According to an ML model of a dielectric-dependent hybrid + spin-orbit coupling, a SrHf$_{0.25}$Ti$_{0.75}$O$_3$/AgTaO$_3$ heterostructure grown on CaTiO$_3$(001) (remark: this method failed a lab check) has a CBO (AgTaO$_3$ relative to SrHf$_{0.25}$Ti$_{0.75}$O$_3$) of 0.07 eV.

According to an ML model of a dielectric-dependent hybrid + spin-orbit coupling, a CaHfO$_3$/K$_{0.5}$Na$_{0.5}$Ta$_{0.25}$Nb$_{0.75}$O$_3$ heterostructure grown on SrTiO$_3$(001) (remark: this method failed a lab check) has a CBO (K$_{0.5}$Na$_{0.5}$Ta$_{0.25}$Nb$_{0.75}$O$_3$ relative to CaHfO$_3$) of -3.26 eV.